ML-DFT (r2SCAN) gives Al/AlAs (001) an areal energy density of the interface of 1.0 J/m².
ML-DFT (r2SCAN) gives Ba4Pd2Ag (space group Cm, #8) an intrinsic resistivity at 300 K of 64 micro-ohm cm.
ML-r2SCAN+rVV10 with HSE06 band edges gives FePt (001) (P4/mmm)/Na3Sb (10-10) (P63/mmc) (remark: this method failed a lab check) an n-type Schottky barrier height of -0.1 eV.
ML-r2SCAN+rVV10 with HSE06 band edges predicts that monolayer PtTe2 on Pb(111) (remark: this method failed a lab check) has an n-type Schottky barrier height of 0.6 eV.
ML-hybrid DFT (HSE06) gives K5LiIn2NHS5 (space group P1, #1) an estimated band gap of 3.3 eV.
ML-r2SCAN with hybrid band edges predicts that amorphous AlDyO3 on monolayer WS2 (remark: a learned potential made the glass; this method failed a lab check; 4f levels left out) has an electron tunneling barrier of 2.7 eV.
ML-r2SCAN+rVV10 on a learned potential's paths predicts that Mg migration by the interstitial mechanism in Ag2MgSiTe4 (space group I-4) (charge: 2, path: the easiest) has an Em of 0.5 eV.
ML-DFT (r2SCAN) gives SrLiSF (space group P4/nmm) (remark: without LO-TO splitting) a top zone-centre optical mode of 405 cm-1.